# ML estimates for possibly hypothetical materials

Formula  Functional  Remark  Hole barrier from the first layer into the second [eV]
junction between β-In0.5Al0.5GaO3 and β-AlGa0.5In0.5O3 on a (−201) β-Al1.25In0.25Ga0.5O3 substrate  an ML model of a dielectric-dependent hybrid+SOC  this method failed a lab check  0.19
SrSn0.25Ti0.75O3/NaNb0.75Sb0.25O3 on SrTiO3(001)  an ML model of a dielectric-dependent hybrid+SOC  this method failed a lab check  0.28
junction between β-In0.5Al0.5GaO3 and β-Al0.25In0.5Ga1.25O3 on a (−201) β-Ga2O3 substrate  an ML model of a dielectric-dependent hybrid+SOC  this method failed a lab check  0.03
junction between NaSbO3 and LaSc0.75Ga0.25O3 on a (001) Ca0.5Pb0.5SnO3 substrate  an ML model of a dielectric-dependent hybrid+SOC  this method failed a lab check  -0.58
K0.5Na0.5NbO3/K0.5Na0.5SbO3 on PbHfO3(001)  an ML model of a dielectric-dependent hybrid+SOC  this method failed a lab check  0.53
junction between CaHfO3 and Pb0.5Ba0.5SnO3 on a (001) GdScO3 substrate  an ML model of a dielectric-dependent hybrid+SOC  this method failed a lab check  -0.38
junction between SrTiO3 and PbTi0.5Hf0.5O3 on a (001) SrTiO3 substrate  an ML model of a dielectric-dependent hybrid+SOC  this method failed a lab check  -0.80
junction between NaTaO3 and SrGeO3 on a (001) SrGeO3 substrate  an ML model of a dielectric-dependent hybrid+SOC  this method failed a lab check  -0.42
junction between β-Ga1.75In0.25O3 and β-Al1.25In0.5Ga0.25O3 on a (001) β-Al0.25Ga1.75O3 substrate  an ML model of a dielectric-dependent hybrid+SOC  this method failed a lab check  0.11
junction between β-Ga0.75Al1.25O3 and β-Al0.5In0.25Ga1.25O3 on a (−201) β-Al0.5Ga1.5O3 substrate  an ML model of a dielectric-dependent hybrid+SOC  this method failed a lab check  -0.47
junction between BaTi0.25Hf0.75O3 and LaLu0.5Al0.5O3 on a (001) BiScO3 substrate  an ML model of a dielectric-dependent hybrid+SOC  this method failed a lab check  -0.45
β-Al0.5In0.25Ga1.25O3/β-Al1.25Ga0.75O3 on β-Ga2O3(001)  an ML model of a dielectric-dependent hybrid+SOC  this method failed a lab check  0.25
junction between YInO3 and NaTaO3 on a (001) KSbO3 substrate  an ML model of a dielectric-dependent hybrid+SOC  this method failed a lab check  0.29
junction between Ag0.5K0.5NbO3 and SrTi0.75Sn0.25O3 on a (001) BaSnO3 substrate  an ML model of a dielectric-dependent hybrid+SOC  this method failed a lab check  0.28
BaSnO3/SrHf0.5Ge0.5O3 on Ba0.5Sr0.5Hf0.75Ti0.25O3(001)  an ML model of a dielectric-dependent hybrid+SOC  this method failed a lab check  -0.25
junction between LaLuO3 and Pb0.5Ba0.5ZrO3 on a (001) PrScO3 substrate  an ML model of a dielectric-dependent hybrid+SOC  this method failed a lab check  -0.06
junction between Y0.5Bi0.5Al0.5Lu0.5O3 and CaHfO3 on a (001) Ba0.5Sr0.5Sn0.25Ge0.75O3 substrate  an ML model of a dielectric-dependent hybrid+SOC  this method failed a lab check  1.45
junction between PbSnO3 and AgTaO3 on a (001) LaScO3 substrate  an ML model of a dielectric-dependent hybrid+SOC  this method failed a lab check  -0.05
Ba0.5Pb0.5Sn0.5Ti0.5O3/YScO3 on Ba0.5Pb0.5Sn0.5Ti0.5O3(001)  an ML model of a dielectric-dependent hybrid+SOC  this method failed a lab check  0.23
junction between β-AlGaO3 and β-In0.25Al0.75GaO3 on a (001) β-Al0.25In0.25Ga1.5O3 substrate  an ML model of a dielectric-dependent hybrid+SOC  this method failed a lab check  -0.05
β-Al1.5Ga0.5O3/β-Al0.75In0.25GaO3 on β-In0.25Ga1.75O3(010)  an ML model of a dielectric-dependent hybrid+SOC  this method failed a lab check  -0.13
junction between NaTaO3 and Na0.5K0.5TaO3 on a (001) K0.5Na0.5NbO3 substrate  an ML model of a dielectric-dependent hybrid+SOC  this method failed a lab check  -0.03
junction between Bi0.5La0.5ScO3 and NaSbO3 on a (001) PbSnO3 substrate  an ML model of a dielectric-dependent hybrid+SOC  this method failed a lab check  1.13
junction between β-In0.5Al1.5O3 and β-AlGa0.75In0.25O3 on a (−201) β-In0.25Ga1.75O3 substrate  an ML model of a dielectric-dependent hybrid+SOC  this method failed a lab check  -0.04
junction between LaY0.75Al0.25O3 and PbSnO3 on a (001) SrHfO3 substrate  an ML model of a dielectric-dependent hybrid+SOC  this method failed a lab check  -0.54
junction between β-Ga1.5In0.5O3 and β-Al0.25In0.5Ga1.25O3 on a (−201) β-Al0.5In0.5GaO3 substrate  an ML model of a dielectric-dependent hybrid+SOC  this method failed a lab check  -0.05
junction between Sr0.5Ba0.5HfO3 and SrTi0.25Zr0.75O3 on a (001) La0.5Y0.5Sc0.75Lu0.25O3 substrate  an ML model of a dielectric-dependent hybrid+SOC  this method failed a lab check  -0.15
junction between β-In0.25Al0.75GaO3 and β-Al1.5In0.25Ga0.25O3 on a (001) β-Al0.75Ga1.25O3 substrate  an ML model of a dielectric-dependent hybrid+SOC  this method failed a lab check  0.27
junction between β-In0.5Al1.5O3 and β-AlGaO3 on a (010) β-Al1.25In0.25Ga0.5O3 substrate  an ML model of a dielectric-dependent hybrid+SOC  this method failed a lab check  -0.23
LaAl0.5Lu0.5O3/Sr0.5Pb0.5HfO3 on SrSnO3(001)  an ML model of a dielectric-dependent hybrid+SOC  this method failed a lab check  -0.53
junction between Na0.5K0.5NbO3 and AgNbO3 on a (001) Y0.5Bi0.5Al0.5Lu0.5O3 substrate  an ML model of a dielectric-dependent hybrid+SOC  this method failed a lab check  -0.81
NaNbO3/YAlO3 on AgTaO3(001)  an ML model of a dielectric-dependent hybrid+SOC  this method failed a lab check  0.17